Machine-learning estimates, not calculations

{"formula": "diamond cubic Si", "sg": "Fd3̄m, no. 227", "case": "complex formed by a bismuth substitutional and cobalt at an interstitial site", "xc": "ML-HSE", "binding energy (positive if they attract) (Bi_Si(+1) + Co_i(+1) → Bi_Si–Co_i(+2)) [eV]": -0.42}
{"formula": "quartz (SiO₂)", "sg": "P3₂21, no. 154", "case": "complex formed by a fluorine atom occupying an oxygen lattice site and carbon at an interstitial site", "xc": "ML-estimated HSE", "binding energy (positive if they attract) (Fermi level at the valence band's top) [eV]": -1.68}
{"formula": "zinc-blende GaAs", "sg": "F-43m", "case": "O on As's site next to Ta on Ga's site", "xc": "ML-HSE", "binding energy (positive if they attract) (between neutral defects) [eV]": 1.19}
{"formula": "theta-Al2O3", "sg": "C2/m", "case": "Nb on Al's site next to a vacancy of O", "xc": "estimated HSE", "binding energy (positive if they attract) (Nb_Al(+2) + v_O(0) → Nb_Al–v_O(+2)) [eV]": 0.68}
{"formula": "4H-SiC", "case": "complex formed by a niobium atom occupying a silicon lattice site and an oxygen atom occupying a carbon lattice site", "xc": "ML-estimated HSE", "binding energy (positive if they attract) (Nb_Si(0) + O_C(+1) → Nb_Si–O_C(+1)) [eV]": 1.94}
{"formula": "wurtzite GaN", "sg": "P63mc", "case": "Mn on Ga's site next to Mn on Ga's site", "xc": "estimated HSE", "binding energy (positive if they attract) (Mn_Ga(0) + Mn_Ga(0) → Mn_Ga–Mn_Ga(0)) [eV]": 0.56}
{"formula": "α-quartz GeO₂", "case": "complex formed by a phosphorus atom occupying a germanium lattice site and copper at an interstitial site", "xc": "surrogate HSE", "binding energy (positive if they attract) (P_Ge(+1) + Cu_i(+1) → P_Ge–Cu_i(+2)) [eV]": -0.69}
{"formula": "HfO2", "sg": "Pca21", "case": "La on Hf's site next to interstitial Li", "xc": "surrogate HSE", "binding energy (positive if they attract) (La_Hf(0) + Li_i(+1) → La_Hf–Li_i(+1)) [eV]": 0.17}
{"formula": "InGaZnO₄", "sg": "P2/m, no. 10", "case": "complex formed by a calcium atom occupying an indium lattice site and an oxygen monovacancy, an ordered alloy", "xc": "ML-HSE", "binding energy (positive if they attract) (Ca_In(-1) + v_O(0) → Ca_In–v_O(-1)) [eV]": 0.07}
{"formula": "2H-MoS₂", "sg": "P6₃/mmc, no. 194", "case": "complex formed by a silver atom occupying a molybdenum lattice site and a boron atom occupying a molybdenum lattice site", "xc": "surrogate HSE", "binding energy (positive if they attract) (Ag_Mo(-1) + B_Mo(-2) → Ag_Mo–B_Mo(-3)) [eV]": 0.29}
{"formula": "C", "sg": "Fd3̄m, no. 227", "case": "complex formed by a native carbon interstitial and potassium at an interstitial site", "xc": "ML-HSE", "binding energy (positive if they attract) (C_i(-2) + K_i(+1) → C_i–K_i(-1)) [eV]": 4.84}
{"formula": "2H-WSe₂", "case": "complex formed by a fluorine atom occupying a selenium lattice site and a silicon atom occupying a tungsten lattice site", "xc": "surrogate HSE", "binding energy (positive if they attract) (F_Se(+1) + Si_W(-1) → F_Se–Si_W(0)) [eV]": 1.1}